Calculated results with some random noise added

HfO2 (Pca21), Sc on Hf's site next to Zr on Hf's site
functional: approximate HSE06
binding energy (positive if they attract) (between neutral defects): -0.72 eV

rhombohedral perovskite LAO, complex of Al-site Hf and a vacant O site
functional: approximate HSE06
binding energy (positive if they attract) (Hf_Al(+1) + v_O(+2) → Hf_Al–v_O(+3)): -1.06 eV